Estimates, from a fitted model

ML-estimated bulk modulus [GPa]:
Ni-W compound Ni2W is 250
BiO (bismuth oxide) (No. 225) is 90
B2Co is 260
AuCO3 is 26
Li7B3 (lithium boride) is 27
K0.95Dy0.093Ni1.767Se2 is 37
Sr3Cr2Ge3O12 is 130
Pm-3m Co6.0672Ni0.2528Pt0.8W0.88 is 230
Y4Cl5 (yttrium chloride) (No. 55) is 36
VGa3 is 110
Ca5Sn3F22 is 47
Na(CoBi3)4 is 61
Co7As3 (cobalt arsenide) is 160
Al-Cu compound AlCu2 is 120
K2Sr(CO3)2 is 41
Al0.12Ga0.88PO4 is 40
AuBr7Se is 11
Ta2AsC is 260
Cs2Er15S19 (cesium erbium sulfide) (No. 167) is 65
Ca0.75Sr0.25S (calcium strontium sulfide) is 61
Cl3Cr3N (No. 227) is 58
SrTiAs2O8 is 62
BaSiSe (No. 129) is 41
BeSb is 71